Q: What does ML-r²SCAN with HSE06's shift give for amorphous Si79Ba21 oxynitride with 21% N (remark: a learned potential made the glass; this method failed a lab check)?
A: The optical constant n at 633 nm is 1.660.

Task: estimate the ML-r²SCAN with HSE06's shift result for amorphous Si36Ti35P29 oxide (remark: a learned potential made the glass; this method failed a lab check).
Answer: optical constant n at 633 nm 1.741